Machine-learning estimates, not calculations

ML-HSE06 run on wurtzite GaN, Cu on Ga's site next to Sc on Ga's site (remark: shallow levels aren't counted) finished: depth of the 0/-1 level below the CBM = 2.49 eV
surrogate HSE06 run on m-HfO2, empty Hf lattice site and the O interstitial side by side (remark: shallow levels aren't counted) finished: transition level below conduction band (0/-2) = 3.71 eV
estimated HSE06 run on alpha-quartz SiO2 (P3221), Ca_Si-Ga_Si complex (remark: shallow levels aren't counted) finished: E_C − ε(+1/0) = 6.79 eV
ML-HSE06 run on corundum (Al2O3), nearest-neighbor pair of a tin atom occupying an aluminum site and a germanium atom occupying an aluminum site (remark: shallow levels aren't counted) finished: energy of the 0/-2 transition below the conduction band bottom = 1.95 eV